Surrogate-model predictions

* antifluorite Mg2Si(110)/cubic MgRh2O4(110) interface: ML-r2SCAN+rVV10 work of separation 3.71 J/m²
* P63/mmc NbSe2(0001) on R-3m Bi(0001): ML-r2SCAN+rVV10 work of separation 0.52 J/m²
* TaN(10−11) (ε-TaN structure)/Al3Sc(111) interface: ML-r2SCAN+rVV10 (remark: this method has passed no lab check, and failed one on pairs that react) work of separation 2.72 J/m²
* fluorite CaF2(111)/cuprite Cu2O(111) interface: ML-r2SCAN+rVV10 work of separation 0.8 J/m²
* antiperovskite K3OI(100)/trigonal Er2O2Se(01-11) interface: ML-r2SCAN+rVV10 work of separation 0.72 J/m²
* L21 Co2FeAl(100)/CsCl-type NdHg(111) interface: ML-r2SCAN+rVV10 work of separation 2.95 J/m²
* hexagonal NbSi2(10-10)/hexagonal Ta3AlC2(0001) interface: ML-r2SCAN+rVV10 work of separation 4.22 J/m²
* bcc Na(100)/cubic TiC(100) interface: ML-r2SCAN+rVV10 work of separation 0.86 J/m²
* C2/m CoGe(001) on I4/m Hf5Te4(110): ML-r2SCAN+rVV10 work of separation 2.32 J/m²
* P63/mmc Pt2B(10-10) on Pm-3m ScAl3(111): ML-r2SCAN+rVV10 work of separation 3.61 J/m²
* SnSe(100) [Pnma]/rhombohedral BiAlO3(11-20) interface: ML-r2SCAN+rVV10 work of separation 0.66 J/m²
* Ti-terminated CaTiO3(010) (orthorhombic perovskite structure)/Na(110) interface: ML-r2SCAN+rVV10 (remark: this method failed a lab check: a work of adhesion's change between two substrates) work of separation 1.16 J/m²
* P21/c Sr2B2O5(001) on Pm-3m RbCaF3(110): ML-r2SCAN+rVV10 work of separation 0.73 J/m²
* bcc Ta(110)/α-B6O(0001) interface: ML-r2SCAN+rVV10 (remark: this method failed a lab check: work of separation) work of separation 4.38 J/m²
* cubic PbS(100)/tetragonal GeO2(100) interface: ML-r2SCAN+rVV10 work of separation 0.38 J/m²
* tetragonal TiAl(001)/orthorhombic InGaN2(010) [wurtzite (10-10)] interface: ML-r2SCAN+rVV10 (remark: this method failed a lab check: work of separation) work of separation 3.73 J/m²
* TiSi2(111) [Fddd]/cubic BeS(110) interface: ML-r2SCAN+rVV10 (remark: this method failed a lab check: work of separation) work of separation 0.51 J/m²
* P21/m ZrTe3(001) on I-43d Y2C3(110): ML-r2SCAN+rVV10 work of separation 1.78 J/m²
* tetragonal ZrAl3(101)/rhombohedral CuAlO2(01-12) interface: ML-r2SCAN+rVV10 (remark: this method failed a lab check: work of separation) work of separation 1.3 J/m²
* P63/mmc Nb2GaC(0001) on Pa-3 CuS2(110): ML-r2SCAN+rVV10 work of separation 4.81 J/m²
* tetragonal MgSiAs2(001)/tetragonal BaWO4(001) interface: ML-r2SCAN+rVV10 work of separation 0.85 J/m²
* orthorhombic GeSe(100)/orthorhombic KAuO2(001) interface: ML-r2SCAN+rVV10 work of separation 0.27 J/m²
* cubic Mo3Si(100)/B2 HoMg(110) interface: ML-r2SCAN+rVV10 work of separation 3.06 J/m²
* P6/mmm YSi2(10-11) on R-3m Pt3Te4(0001): ML-r2SCAN+rVV10 work of separation 0.7 J/m²
* Fd-3m LaNi2(111) on Im-3m K(110): ML-r2SCAN+rVV10 work of separation 0.5 J/m²
* hexagonal BN(0001)/cubic PbS(111) interface: ML-r2SCAN+rVV10 work of separation 0.25 J/m²
* Pd-terminated PdCoO2(0001) (delafossite structure)/RuAl(110) interface: ML-r2SCAN+rVV10 (remark: this method has passed no lab check, and failed one on pairs that react) work of separation 4.95 J/m²
* spinel ZnAl2S4(111)/cubic SrF2(111) interface: ML-r2SCAN+rVV10 work of separation 0.86 J/m²
* cubic CoSi(110)/hexagonal Nb2GaC(10-10) interface: ML-r2SCAN+rVV10 work of separation 2.69 J/m²
* cubic Co2MnSi(111)/rock-salt LiF(100) interface: ML-r2SCAN+rVV10 (remark: this method failed a lab check: work of separation) work of separation 0.45 J/m²
* vacancy-ordered double perovskite Cs2ZrCl6(110)/cubic LuNiSb(110) interface: ML-r2SCAN+rVV10 work of separation 0.82 J/m²
* tetragonal YSi2(001)/cubic Laves phase PrPt2(111) interface: ML-r2SCAN+rVV10 work of separation 3.23 J/m²